Estimates, from a fitted model

ML-estimated Debye temperature [kelvin]
W3B: 426
SrRh13: 406
Au0.57Pt0.43Te2: 185
Co3Bi14: 118
Pr7Mo3: 167
LiBC4O2Cl6F4: 184
Eu2Si0.95Ge0.05O5: 400
La2Si2Pd: 289
BaAlNi2As3: 287
HfNbSn: 235
Ti3CuC2: 588
Y2Re2Si2C: 336
ErInCl2: 177
GaFePO0.94F0.06: 412
LaAu4Si3: 239
CrGaTe3: 195
ZrNiP: 448
Ir0.551Ni0.029Ru0.36S2: 367
Co5O3: 399
Ca0.82Sr0.18Pd3P: 239
CeMg2: 244
Zr2Ni0.89Fe0.11: 227
Sb0.95Pb0.05: 192
Ba2ZnTe0.9W0.1O6: 375
NiBiO (P213): 249
Sr4Ba4Cu2Sn5: 190
V0.26Ta0.74: 253
LaGd2 (P63/mmc): 161
Mg(YSn)6: 275
NaSiPt3: 251
LaNi2P1.8Ge0.2: 414
Zr0.95Mo0.05: 248